Surrogate-model predictions

Nitrogen diffusing interstitially in wurtzite ZnO (P63mc, no. 186) (q=-3) was studied in ML-estimated HSE06, where its migration barrier equals 1.68 eV.
A C_{S}-Mo_{Zn} pair in cubic ZnS was studied in ML-estimated HSE06 (remark: shallow levels aren't counted), where its (-/2-) level's depth below the conduction band minimum equals 0.29 eV.